The numbers that follow are not calculations or measurements: all are machine-learned estimates of what the specified method would give. Some random noise has been added.

In this work, the segregation energy (energy change on moving the dopant from inside the semiconductor to its most stable interface site) for substitutional Si on the Ge site placed at the Cr3Ge (A15)-on-Ge(111) interface (remark: an idealized interface) at the surrogate r²SCAN level is about -0.7 eV.
In surrogate r²SCAN, the dopant segregation energy associated with the Pt/SiGe(110) heterointerface hosting one C atom in place of a host Si atom (remark: an idealized interface) is -0.2 eV.
The value we adopt for the surrogate r²SCAN best-site segregation energy (interface minus semiconductor interior) of interstitial vanadium at the Si(100) face beneath a layer of HfIr3 (relaxed from COD 1522740) (remark: an idealized interface) is -2.9 eV.
The segregation energy (negative when the best interface site is more stable than a site inside the semiconductor) for a single Sc interstitial in the interfacial region of Er5Si3/Ge(111) (remark: an idealized interface), according to surrogate r²SCAN, is -1.8 eV.
Property: segregation energy; system: one Pt atom in an interstitial position at the boundary between Si(111) and a film of Sc2Pt (relaxed from COD 2106085) (remark: an idealized interface); surrogate r²SCAN value: about -1.2 eV.
For an interstitial Hf atom at the TiAl3 (D022)/Ge(111) interface (remark: an idealized interface), surrogate r²SCAN gives the interfacial segregation energy as about -2.65 eV.
Our surrogate r²SCAN estimate of the segregation energy per atom (most stable interface position minus a position inside the semiconductor) for a single Mn interstitial at the buried interface of CaSi-covered Si(110) (remark: an idealized interface) is -1.4 eV.
For a single Sb atom replacing Ge at the Nb5Si3/Ge(100) interface (remark: an idealized interface), the solute segregation energy (energy with the dopant at its preferred interface site less that with it in the semiconductor) at the surrogate r²SCAN level of theory is -1.12 eV.
Based on surrogate r²SCAN, the interface segregation energy (lowest-energy interface site minus semiconductor bulk site) for substitutional Zn at the interface between ErSi and Ge(100) (remark: an idealized interface) is estimated at -1.12 eV.
The entry for S on a host lattice site at the interface of Ca2In on Ge(110) (remark: an idealized interface) records the surrogate r²SCAN segregation energy per atom (most stable interface position minus a position inside the semiconductor) as about -4.0 eV.
Evaluating the bulk-to-interface transfer energy (dopant energy at the best interface site minus that in the semiconductor) for the Ni5Ga3 (relaxed from COD 1523251)/Si(111) heterointerface hosting a single Al interstitial (remark: an idealized interface) with surrogate r²SCAN gives -2.7 eV.
For the best-site segregation energy (interface minus semiconductor interior) for substitutional In on the Si site located at the Si(111)/LaGe boundary (remark: an idealized interface), the surrogate r²SCAN value is -1.1 eV.
In the case of an extra Nb atom between lattice sites at the RhGe/Si(100) interface (remark: an idealized interface), the interface segregation energy (lowest-energy interface site minus semiconductor bulk site) from surrogate r²SCAN is -2.39 eV.
Method: surrogate r²SCAN; property: interfacial segregation energy (energy at the preferred interface site, taking the semiconductor interior as zero); structure: interstitial Nb in the interfacial region of LaCu2/Si(100) (remark: an idealized interface); value: about -2.7 eV.
System: Pt3Si on SiGe(100) with an extra N atom between lattice sites at the interface (remark: an idealized interface); functional: surrogate r²SCAN; segregation energy (minimum dopant energy over interface sites minus its energy within the semiconductor): -2.6 eV.
The entry for Pt at an interstitial site located at the Si(110)/PdGa5 (relaxed from COD 1522867) boundary (remark: an idealized interface) records the surrogate r²SCAN interface segregation energy (referenced to the dopant inside the semiconductor, negative if the best interface site attracts it) as about -2.5 eV.
[surrogate r²SCAN] The segregation energy (energy change on moving the dopant from inside the semiconductor to its most stable interface site) for Cl at an interstitial site in the interfacial region of CaGe/Ge(110) (remark: an idealized interface) is -2.6 eV.
The surrogate r²SCAN dopant segregation energy (positive if the dopant prefers the semiconductor interior to every interface site) for the Ta_i defect at the interface that Si(100) forms with AuCu (remark: an idealized interface) is -1.4 eV.
